Machine-learning estimates, not calculations

[estimated r2SCAN] CdTe, +2 state of interstitially diffusing Co, zinc-blende: migration enthalpy = 0.59 eV
[ML-estimated HSE06] α-Al2O3 (R-3c), gallium atom occupying an aluminum site paired with an extra, interstitial manganese atom: stabilization energy of the pair in Ga_Al(0) + Mn_i(+1) → Ga_Al–Mn_i(+1) = 0.17 eV